Predictions of a model fitted to DFT for known or invented materials.

ML-r2SCAN+rVV10 run on TiAl(101) on TaSi2(0001) (C40 structure) (remark: this method failed a lab check) finished: work of separation = 4.12 J/m²
ML-r2SCAN+rVV10 run on CuAu(101) on V2C(111) (ζ-Fe2N structure) (remark: this method failed a lab check) finished: work of separation = 2.94 J/m²
ML-r2SCAN+rVV10 run on Mo(110) on TiSi2(001) (C54 structure) (remark: this method failed a lab check) finished: work of separation = 4.62 J/m²
ML-r2SCAN+rVV10 run on Sn(100) on OsO2(110) (rutile structure) (remark: this method failed a lab check) finished: work of separation = 1.83 J/m²